Estimates, from a fitted model

Columns: ML-estimated energy gap [eV]; ML-estimated melting point [K]
Ge0.66Sn0.34S = 1.38 890
ZnN2 = 3.22 1000
Al2InSbO6 = 3.86 1500
ZnCuSO = 1.20 1200
KFePO4 = 3.39 1300
Sr2TiCl2O3 = 3.39 1500
Ba3Al2P4Se16 = 2.51 1100
Ba2Te2P2O11 = 4.56 1300
Tb6Si2CdSe14 = 2.05 1500
Sc2SbCuS5 = 1.41 1300
Al0.12In0.5Ga0.38P0.98N0.02 = 1.94 1300
CaCd1.2Be0.8Sb2 = 0.62 1200
Na2HgGe2S6 = 2.69 850
tetragonal Sr0.9Ba0.1CuSeF (P4/nmm) = 2.84 1400
Mn2Sb3ClO8 = 2.36 1400
Sb2Li0.24Se2.76 = 0.94 840
monoclinic ErSnBiS4 (P21) = 1.19 1300
Sr6In6S17 = 2.60 1300
Cu3(SI)2 = 1.54 830
H4WOF6 = 2.41 450
LiHoIn6Te5Se6 = 1.37 1100
rhombohedral B6P0.92As0.08 (R-3m) = 3.33 2400
CdCsNdO3 = 3.59 1600
NbCu2.88Ag0.12S4 = 2.56 1400